Task: estimate the ML-r²SCAN with HSE06 band edges result for the 3C-SiC(100)/CuSe₂ interface (remark: this method failed a lab check).
Answer: electron barrier 0.1 eV

Q: What does ML-r²SCAN with HSE06 band edges give for RhIn on c-BN(001) (remark: this method failed a lab check)?
A: The electron barrier is 3.5 eV.

Q: What does ML-r²SCAN with HSE06 band edges give for the Ge(100)/Pt₂Si interface (remark: this method failed a lab check)?
A: The electron barrier is 0.7 eV.

Q: What does ML-r²SCAN with HSE06 band edges give for the 4H-SiC(0001)/MgY interface (remark: this method failed a lab check)?
A: The electron barrier is 1.1 eV.

Task: estimate the ML-r²SCAN with HSE06 band edges result for PdCoO2 on AlN(0001) (remark: this method failed a lab check).
Answer: electron barrier 3.6 eV

Q: What does ML-r²SCAN with HSE06 band edges give for the AlN(000-1)/YPd₃ interface (remark: this method failed a lab check)?
A: The electron barrier is 2.6 eV.

Q: What does ML-r²SCAN with HSE06 band edges give for the β-Ga₂O₃(-201)/NbCr₂ interface (remark: this method failed a lab check)?
A: The electron barrier is -0.1 eV.

Task: estimate the ML-r²SCAN with HSE06 band edges result for RuGa on 6H-SiC(0001) (remark: this method failed a lab check).
Answer: electron barrier 1.2 eV

Task: estimate the ML-r²SCAN with HSE06 band edges result for the diamond(110)/Pt₃Te₄ interface (remark: this method failed a lab check).
Answer: electron barrier 3.9 eV

Q: What does ML-r²SCAN with HSE06 band edges give for the AlN(0001)/YRh interface (remark: this method failed a lab check)?
A: The electron barrier is 2.5 eV.

Q: What does ML-r²SCAN with HSE06 band edges give for NbIr on GaP(110) (remark: this method failed a lab check)?
A: The electron barrier is 1.1 eV.

Task: estimate the ML-r²SCAN with HSE06 band edges result for the c-BN(001)/Ti₂Ga interface (remark: this method failed a lab check).
Answer: electron barrier 2.9 eV